Estimated by a model fitted to DFT

Compound, Theory, Remark, Result
Sb₂S₃(100) deposited on CdGeAs₂(100), surrogate r2SCAN+rVV10, -, work of interfacial separation 0.47 J m⁻²
TmAu(111) deposited on monoclinic MoO₂(010), surrogate r2SCAN+rVV10, -, work of interfacial separation 2.52 J m⁻²
NaI(100) deposited on Rb₂HgO₂(001), surrogate r2SCAN+rVV10, -, work of interfacial separation 0.16 J m⁻²
Ni₂In₃(011̄1) deposited on BaNbO₃(100), surrogate r2SCAN+rVV10, -, work of interfacial separation 1.28 J m⁻²
cubic GaN(110) deposited on TlInSe₂(110), surrogate r2SCAN+rVV10, -, work of interfacial separation 0.79 J m⁻²
Cu₂SnTe₃(010) deposited on Hf₃Si₂(100), surrogate r2SCAN+rVV10, -, work of interfacial separation 2.04 J m⁻²
TiAl(101) on top of TaN-ended TaN(112̄1) (ε-TaN structure), surrogate r2SCAN+rVV10, "this method has passed no lab check, and failed one on pairs that react", work of separation (WoS) 3.24 J m⁻²
LaSn₃(100) deposited on ScTaO₄(111̄), surrogate r2SCAN+rVV10, this method failed a lab check: work of separation, work of interfacial separation 1.03 J m⁻²
Pt₂Si₃(0001) deposited on Ti₃AlC₂(0001), surrogate r2SCAN+rVV10, -, work of interfacial separation 4.2 J m⁻²
LiPb(101̄1) deposited on ThRh₃(100), surrogate r2SCAN+rVV10, -, work of interfacial separation 3.14 J m⁻²
P-6m2 MoC(10-10) on P4/nmm LaOF(101), surrogate r2SCAN+rVV10, this method failed a lab check: work of separation, work of interfacial separation 1.12 J m⁻²
CoSn₂(110) deposited on RbLuS₂(101̄4), surrogate r2SCAN+rVV10, this method failed a lab check: work of separation, work of interfacial separation 0.61 J m⁻²
Hf(101̄1) deposited on Cr₃C₂(001), surrogate r2SCAN+rVV10, -, work of interfacial separation 4.65 J m⁻²
ZrGeO₄(103) deposited on SrMg₂Sb₂(101̄1), surrogate r2SCAN+rVV10, -, work of interfacial separation 2.07 J m⁻²
LiPb(112̄0) deposited on YNiSb(110), surrogate r2SCAN+rVV10, this method failed a lab check: work of separation, work of interfacial separation 1.45 J m⁻²
AlP(111)A deposited on SrMg₂As₂(0001), surrogate r2SCAN+rVV10, -, work of interfacial separation 1.17 J m⁻²
Na₂PtO₂(010) deposited on CsH(100), surrogate r2SCAN+rVV10, -, work of interfacial separation 0.54 J m⁻²
Zn₂V₂O₇(021) deposited on Gd₂O₃(110), surrogate r2SCAN+rVV10, -, work of interfacial separation 1.63 J m⁻²
P4/nmm CaHI(001) on I4/mmm Ca4As2O(101), surrogate r2SCAN+rVV10, -, work of interfacial separation 0.3 J m⁻²
P6/mmm HfB2(0001) on P63/mmc Ru(10-10), surrogate r2SCAN+rVV10, -, work of interfacial separation 6.06 J m⁻²
Sr(111) on top of YF₃(111) (β-YF3 type), surrogate r2SCAN+rVV10, this method failed a lab check: a work of adhesion's change between two substrates, work of separation (WoS) 0.8 J m⁻²
InNbO₄(110) deposited on trigonal SiO₂(101̄0), surrogate r2SCAN+rVV10, -, work of interfacial separation 1.83 J m⁻²
TiN(001) on ZnF2(110) (rutile structure), surrogate r2SCAN+rVV10, this method failed a lab check: a work of adhesion's change between two substrates, work of separation (WoS) 1.05 J m⁻²
CsN₃(112) deposited on LaP(100), surrogate r2SCAN+rVV10, -, work of interfacial separation 0.55 J m⁻²
Pa(101) deposited on ZrTe₂(0001), surrogate r2SCAN+rVV10, -, work of interfacial separation 1.61 J m⁻²
NiSb₂(101) deposited on GaP(110), surrogate r2SCAN+rVV10, this method failed a lab check: work of separation, work of interfacial separation 0.88 J m⁻²
Pnma Co2Si(100) on I4/mmm VNi3(001), surrogate r2SCAN+rVV10, -, work of interfacial separation 6.04 J m⁻²
MnIr(112) deposited on Ti₃O(101̄1), surrogate r2SCAN+rVV10, -, work of interfacial separation 4.5 J m⁻²
NbRu(111) deposited on BaAgP(0001), surrogate r2SCAN+rVV10, this method failed a lab check: work of separation, work of interfacial separation 2.04 J m⁻²
Pt(100) deposited on LaLuO₃(100), surrogate r2SCAN+rVV10, this method failed a lab check: work of separation, work of interfacial separation 1.91 J m⁻²
PtSe₂(0001) deposited on CaWO₄(112), surrogate r2SCAN+rVV10, this method failed a lab check: work of separation, work of interfacial separation 0.3 J m⁻²
YPtSb(110) deposited on LaSeF(101̄2), surrogate r2SCAN+rVV10, -, work of interfacial separation 1.11 J m⁻²